Estimates, from a fitted model

For each compound: ML-estimated volume per atom [Å³]; ML-estimated bulk modulus B [gigapascals]; ML-estimated θ_D [kelvin]; ML-estimated highest phonon frequency [cm⁻¹]
Sc$_{3}$Cu$_{2}$Si$_{3}$ is 16.33 113 518 398
Zn$_{0.71}$Cd$_{2.29}$P$_{2}$ is 21.8 65 238 309
GeLaS is 23.7 77 303 290
K6Na2SnGe6Se18 is 29.5 17.0 164 338
Tl$_{2}$Hg$_{3}$I$_{8}$H$_{2}$S is 33.8 14.9 96.9 853
Ca$_{2}$Co$_{7}$Te$_{11}$ is 21.7 65 241 257
AlC2H6TeF3 is 12.63 10.8 228 3230
SrAlO$_{2}$F$_{4}$ is 13.37 49.7 368 873
CaGe2(SN)2 is 17.55 67 383 741
Zn36Ge5S8 is 18.13 64 298 289
K$_{3}$PMo$_{3}$H$_{4}$O$_{15}$ is 13.87 28.1 294 2032
Eu$_{0.4}$Na$_{0.6}$AuSb is 24.8 42.1 154 172
Li$_{4}$Ce$_{3}$Sn$_{4}$ is 24.0 51 251 322
SrO$_{2}$Si$_{2}$ is 17.39 72 432 770
KCeMgSe3 is 29.2 29.7 203 268
Zn$_{2}$SiIr$_{2}$ (space group Cmcm) is 14.17 181 305 418